# Surrogate-model predictions

ScMgAg₄ intermetallic [C2/m]
functional: ML-r²SCAN
unscreened plasma frequency: 5.07 eV

PdGe2Si21O48 [Imm2]
functional: ML-r2SCAN+U
modulus of rigidity (G): 57 GPa

Sc3Mo2Bi3 [P63/mcm], (0001) surface
functional: ML-r2SCAN+rVV10
E_surf: 1.06 J/m2

TiAl(101)/BaO(110)
functional: ML-r2SCAN+rVV10
remark: this method failed a lab check
interfacial work of separation: 1.68 J/m2

R-3m KLaO2(0001) on P42/mnm TiO2(110)
functional: ML-r2SCAN+rVV10 with HSE06 band edges
valence-band offset (KLaO₂ minus TiO₂): 2.27 eV

Pt₃In/AlGaAs₂(001) metal-semiconductor junction
functional: ML-r2SCAN with HSE06 band edges
remark: this method failed a lab check
Schottky barrier height for electrons: 0.97 eV

Ba₂Co₂Cu intermetallic [Immm]
functional: ML-r²SCAN
K_0: 34.3 GPa

LiLu2CuSe4 [P2/m]
functional: ML-r2SCAN+rVV10
effective mass of electrons: 0.47 m0